crystal & functional & remark & electron barrier from the first layer into the second [eV] \\
\hline
Ga$_{0.4375}$In$_{0.5625}$As–Al$_{0.1875}$In$_{0.8125}$P heterointerface, (001) orientation, at the in-plane lattice constant of In$_{0.5625}$Ga$_{0.4375}$As & ML-HSE06 + spin-orbit coupling & this method failed a lab check & 0.6 \\
In0.5625Ga0.4375As/Zn0.1875Cd0.8125S0.9375Se0.0625 on InP(001) & ML-HSE06 + spin-orbit coupling & this method failed a lab check & 0.2 \\
MgSe$_{0.8125}$S$_{0.1875}$–InP heterointerface, (001) orientation, at the in-plane lattice constant of GaAs & ML-HSE06 + spin-orbit coupling & this method failed a lab check & -0.6 \\
In0.1875Ga0.8125As/Hg0.1875Cd0.1875Mg0.625S0.625Se0.375 on Ge(110) & ML-HSE06 + spin-orbit coupling & this method failed a lab check & -0.1 \\